None of the values below was calculated or measured; each is a machine-learned estimate of what the named method would yield. Some random noise has been added.

[ML-HSE06] The binding energy E_b (> 0 is attractive) for neutral defects for indium substituting for germanium neighboring a nitrogen interstitial in zinc blende SiGe (ordered mixed crystal) is about 1.5 eV.
With exchange and correlation described by ML-r²SCAN+rVV10, the relaxed work of adhesion for the interface between tungsten(110) and rock salt-structured sodium fluoride (001) containing 14.4 O atoms per square nanometre (remark: this method failed a lab check: a work of adhesion's change between two substrates) is 0.42 J/m².
Evaluating the pair binding energy (neutral defects, energy released on pairing) for Mo on Si's site next to interstitial Mn in diamond cubic Si (Fd-3m) with ML-HSE06 gives 1.85 eV.
The interstitial binding energy (relative to the existing neutral cluster and a distant neutral interstitial, positive if bound) for one Mn atom in an interstitial position attached to a complex of one vacancy and four B on adjoining lattice sites in silicon, according to ML-HSE06, is 2.4 eV.
The binding energy (positive if they attract) (between neutral defects) for a V_O-Au_i pair in monoclinic O2Zr, according to ML-HSE06, is 5.3 eV.
Estimated binding energy of the complex (neutral pair from neutral constituents, positive if bound) for a pair made of a scandium substitutional on hafnium and boron at an interstitial site in monoclinic HfO2 (P2_1/c) (ML-HSE06): 5.9 eV.
In the case of the Zr5Ge3/silicon(100) heterointerface hosting an extra B atom between lattice sites (remark: an idealized interface), the segregation energy (minimum dopant energy over interface sites minus its energy within the semiconductor) from ML-r2SCAN is -3.2 eV.
We report the ML-HSE06 total binding energy (neutral cluster relative to all its separate neutral parts, positive if bound) for a cluster of one Ga and one Mg substituted next to a vacancy in Ge as 2.37 eV.
We consider Cr on Si's site next to Pt on Ge's site in zinc-blende SiGe (F-43m, an ordered alloy), for which the ML-HSE06 pairing energy (positive means attraction) for neutral defects is 0.46 eV.
We consider rutile-structured ruthenium dioxide (100) coated with copper(111), with S at a dose of 3.6e14 cm^-2 at the boundary (remark: this method has passed no lab check, and failed one on pairs that react), for which the ML-r²SCAN+rVV10 work of separation (relaxed separated slabs minus the joined interface, per unit area, with the impurity on its preferred side) is about 0.9 J/m².
In this work, the E_bind (neutral pair from neutral constituents, > 0 is attractive) for interstitial C next to interstitial O in α-Al2O3 (R-3c) at the ML-HSE06 level is about 4.05 eV.
Turning to an extra vanadium atom between lattice sites bound to a vacancy with four Ge on neighbouring lattice sites in Si, the ML-HSE06 capture energy (drop in energy on adding one neutral interstitial to the neutral cluster) amounts to 3.0 eV.
Method: ML-r2SCAN; property: film-substrate work of separation (including relaxation, with the impurity remaining on the surface where it is more stable); structure: tungsten(110) on silica(111) (α-cristobalite type) with C at a dose of 7.6e14 cm^-2 trapped beneath the film (remark: not checked against measurements); value: about 0.5 J/m².
